Estimated by a model fitted to DFT

F-43m CdSe(110) on R-3m KLaO2(10-14) | ML-r2SCAN+rVV10 | ideal work of separation (W_sep): 0.54 J/m^2
Nb₅Si₃(110) (I4/mcm) with a Pd(111) (Fm3̄m) overlayer | ML-r2SCAN+rVV10 | ideal work of separation (W_sep): 4.64 J/m^2
KrF₂(101) (I4/mmm) with a CdSe(110) (F4̄3m) overlayer | ML-r2SCAN+rVV10 | ideal work of separation (W_sep): 0.32 J/m^2
PtGe₂(110) (Pnnm) with a ZrRh₃(100) (Pm3̄m) overlayer | ML-r2SCAN+rVV10 | ideal work of separation (W_sep): 3.85 J/m^2
Fm-3m ErAs(100) on I4/mmm TiAl3(001) | ML-r2SCAN+rVV10 | ideal work of separation (W_sep): 1.87 J/m^2
Pnma PbCl2(001) on P4/nmm LaCuOSe(100) | ML-r2SCAN+rVV10 | ideal work of separation (W_sep): 0.66 J/m^2
VIr₃(111) (Pm3̄m) with a WSi₂(001) (I4/mmm) overlayer | ML-r2SCAN+rVV10 | ideal work of separation (W_sep): 4.72 J/m^2
NiAl(110) (Pm3̄m) with a TaN(112̄0) (P6̄m2) overlayer | ML-r2SCAN+rVV10 | ideal work of separation (W_sep): 3.13 J/m^2